Values estimated by a neural network for possibly hypothetical materials

| compound | theory | remark | effective work function [eV] |
|---|---|---|---|
| OsTi electrode on amorphous Al2O3 | ML-DFT-r2SCAN | a learned potential made the glass; this method failed a lab check | 3.86 |
| crystalline IrPd electrode on amorphous HfO2, with 2 interfacial O atoms per nm² | ML-DFT-r2SCAN | a learned potential made the glass; this method failed a lab check | 5.45 |
| TiHf on amorphous SiO2 | ML-DFT-r2SCAN | a learned potential made the glass; this method failed a lab check | 3.70 |
| crystalline Ti3Os electrode on amorphous HfSiO4, with 4.5 interfacial O atoms per nm² | ML-DFT-r2SCAN | a learned potential made the glass; this method failed a lab check | 4.14 |